Surrogate-model predictions

At the surrogate HSE06 level, substitutional Be on the Ga site complexed with substitutional As on the Ga site in GaP shows a complex binding energy for (As_Ga-Be_Ga)′ formed from As_Ga^× + Be_Ga′ (energy released on pairing) of 0.11 eV. According to surrogate HSE06, substitutional F on the O site complexed with substitutional As on the O site in OZn has a complex binding energy for (As_O-F_O)^× formed from As_O′ + F_O^• (energy released on pairing) of 0.59 eV. At the estimated r2SCAN level, diffusion of interstitial vanadium in O3Y2 [No. 206] (bixbyite, q=+5) shows a migration barrier of 1.78 eV. At the ML-predicted HSE06 level, substitutional Sc on the Ga site complexed with substitutional I on the As site in CuAu-I ordered In0.5Ga0.5As [No. 115] (modeled as an ordered alloy) shows a complex binding energy for (I_As-Sc_Ga)^•• formed from I_As^•• + Sc_Ga^× (energy released on pairing) of 0.12 eV.